Compound & Space group & Case & Theory & Remark & Result \\
\hline
TiCrCuS$_4$ & P4$_1$22 & neutral copper monovacancy, copper chemical potential at its upper limit & ML-r²SCAN+rVV10 & - & formation enthalpy 1.04 eV \\
SrRbHCl$_4$ & Pbam & - & ML-HSE06 & - & estimated VBM–CBM gap 6.66 eV \\
non-crystalline Zn$_{21.6}$Hf$_{9.7}$In$_{7.2}$Al$_{3.8}$O$_{57.6}$ & - & - & ML-r²SCAN & a learned potential made the glass & static relative permittivity 15.0 \\
Rh$_2$BiO$_6$(0001) slab & P-31m & - & ML-RPBE & - & RPBE adsorption energy of Cl 0.31 eV \\
AuTiHfGdO$_7$ & Cm & - & ML-r²SCAN & - & effective mass of electrons 1.97 mₑ \\
Sc$_2$GeSe$_4$ & Fd-3m & zirconium atom occupying a scandium lattice site & an ML model of the study of a defect (r²SCAN+rVV10, against HSE06's band edges) & further charges may be stable & defect formation energy E$_f$ (E$_F$ at midgap, most favorable chemical potentials) 0.57 eV \\
amorphous Sr60Ge40 oxynitride with 46% N & - & - & ML-r²SCAN+rVV10 & a learned potential made the glass & density ρ 4.66 g/cc \\
non-crystalline Ti–Si–O–N (18.7 at.% Ti, 18.7 at.% Si, 38.2 at.% O and 24.4 at.% N) & - & - & an ML model of a learned potential & - & density ρ 3.47 g/cc \\
tungsten disulphide & R-3m & niobium atom occupying a tungsten lattice site & an ML model of the study of a defect (r²SCAN+rVV10, against HSE06's band edges) & further charges may be stable & defect formation energy E$_f$ (E$_F$ at midgap, most favorable chemical potentials) -0.37 eV \\
Al$_3$Ac & Pm-3m & - & ML-r²SCAN & - & estimated VBM–CBM gap 0.00 eV \\
Mn$_2$CrP$_3$O$_{12}$ & C2/c & - & ML-r²SCAN+U & - & E$_{form}$ -2.34 eV atom⁻¹ \\
TbZn(100) (Pm-3m) on Si$_3$Ge(110) (P-4m2) [diamond structure (100)] & - & - & ML-r²SCAN+rVV10 with HSE06 band edges & this method failed a lab check; 4f levels left out & electron injection barrier 0.30 eV \\
Si$_3$Ni$_3$Ge$_6$Pd$_4$Rh$_8$ & Amm2 & - & ML-r²SCAN & - & ω$_p$ 2.83 eV \\
non-crystalline GeSiS (atomic ratio Ge:Si:S = 12:82:6) & - & - & ML-r²SCAN+rVV10 & a learned potential made the glass & formation energy 0.14 eV atom⁻¹ \\
amorphous Hf68K32 oxide & - & - & ML-r²SCAN+rVV10 & a learned potential made the glass & formation energy -3.42 eV atom⁻¹ \\
copper niobium sulfide & P-43m & germanium atom occupying a sulfur lattice site & ML-r²SCAN with HSE06 band edges & further charges may be stable & acceptor level (0/−) above E$_v$ 1.60 eV \\